Calculated results with some random noise added

With approximate r2SCAN, we obtain for the -3 state of Ta_Sn–V_Sn pair in SnO2 (rutile) a migration barrier (along [0 0 1]) of 3.87 eV.